A fitted model's guesses for known or invented materials (not first-principles results)

ML-DFT-r2SCAN run on hexagonal Cd₈Ag₅Au₅ (P6̄m2) finished: modulus of rigidity = 23.9 GPa
ML-r2SCAN+rVV10 run on monoclinic BiScSe₃ (1 0 1̄) (P2₁/m) finished: surface energy σ = 0.38 J/m^2
ML-DFT-PBEsol run on orthorhombic Fe₂Co₅Sn (1 0 1) (Pbam) finished: vacuum work function = 4.52 eV
ML-DFT-r2SCAN run on Hf8C3N2 (C2/m) finished: intrinsic resistivity at 300 K = 41.1 uOhm cm
ML-HSE06 on a learned potential's paths run on orthorhombic Mg₁₁Hg₇Te₃Se₃S₁₂ (Ibam), magnesium vacancy migration, ion charge: 2, path: the easiest finished: barrier height for migration = 0.81 eV
ML-r2SCAN+rVV10 with HSE06 band edges run on YCuS₂ (001) (Pnma) deposited on strontium orthotitanate (001) (I4/mmm) finished: hole barrier from the film into the substrate = 0.67 eV
ML-r2SCAN+rVV10 run on glassy (SiO₂)₀.₈₁₇(B₂O₃)₀.₁₁₂(La₂O₃)₀.₀₇₁ (remark: a learned potential made the glass) finished: dens. = 2.74 g cm⁻³
ML-r2SCAN+rVV10 with HSE06 band edges run on strontium metaniobate (011) (P2₁/c) deposited on molybdenum ditelluride (0001) (P6₃/mmc) finished: hole barrier from the film into the substrate = -1.80 eV
ML-DFT-HSE06 run on hexagonal Ta₉Al₂GaSn₆ (P6̄m2) finished: estimated band gap = 0.00 eV
ML-DFT-r2SCAN run on glassy Si₂₇Sb₂₁Se₅₂ (at.%) (remark: a learned potential made the glass) finished: DC dielectric constant = 10.5
ML-r2SCAN+rVV10 with HSE06 band edges run on potassium bismuth sulfide (101̄4) (R3̄m) deposited on germanium telluride (110) (Fm3̄m), coincidence cell 4 finished: hole barrier from the film into the substrate = -1.75 eV
ML-DFT-r2SCAN run on glassy (ZnO)₀.₄₆₃(GeO₂)₀.₄₀₇(Ga₂O₃)₀.₀₆₈(Al₂O₃)₀.₀₆₂ (remark: a learned potential made the glass) finished: DC dielectric constant = 10.4
ML-DFT-r2SCAN run on tetragonal Hg₃GeTe₃Se₃ (P4/mmm) finished: formation energy per atom = -0.09 eV per atom
ML-r2SCAN+U run on orthorhombic Na₂Li₄Sb₃O₁₈ (Aea2) finished: estimated band gap = 1.25 eV
ML-DFT-r2SCAN run on tetragonal Pd₆AgGa (I4/mmm) finished: modulus of rigidity = 44.5 GPa
ML-DFT-r2SCAN run on TaNb2Au5 (Pbam) finished: ωp = 4.02 eV
ML-DFT-r2SCAN run on TiPb₃ gate electrode on a-HfO₂ (remark: a learned potential made the glass; this method failed a lab check) finished: metal gate effective work function = 3.84 eV
ML-DFT-r2SCAN run on rhombohedral Ca₂SeI₂ (R3̄m) finished: B0 = 14.0 GPa
ML-r2SCAN+rVV10 with HSE06 band edges run on monolayer WSi2N4 on HfSiS (remark: this method failed a lab check) finished: ΦBn = 1.84 eV
ML-DFT-r2SCAN run on W₃Sn gate electrode on a-Al₂O₃, interfacial oxygen 2 nm⁻² (remark: a learned potential made the glass; this method failed a lab check) finished: metal gate effective work function = 4.59 eV
ML-DFT-r2SCAN run on a-SiO₂/a-HfO₂ heterostructure with a ternary oxide interlayer of 50 cation% In and 50 cation% Sm (remark: a learned potential made the glass; this method failed a lab check; the HfO2 is largely crystalline) finished: ΔVt = -0.321 V
ML-r2SCAN+rVV10 with HSE06 band edges run on ThMo6Se2S6 (R-3), Th vacancy (remark: further charges may be stable) finished: (0/-) defect level above the top of the valence band = 0.25 eV
ML-r2SCAN+rVV10 run on film of ditantalum boride (101) (I4/mcm) on magnesium iodide (0001) (P3̄m1) (remark: this method failed a lab check) finished: work of separation (WoS) = 0.51 J/m^2
an ML model of a dielectric-dependent hybrid+SOC run on interface of KₓAg₁₋ₓNbO₃ (x = 0.5) with SrSnₓTi₁₋ₓO₃ (x = 0.5) on KNbO₃(001) (remark: this method failed a lab check) finished: hole barrier from the first layer into the second layer = 0.65 eV